ML estimates for known or invented materials (not first-principles results).

Crystal	Space group	Functional	Surface energy γ [J m⁻²]
Bi$_{2}$CuS$_{4}$O$_{12}$(100) surface	P2$_{1}$/c	ML-r2SCAN meta-GGA	0.29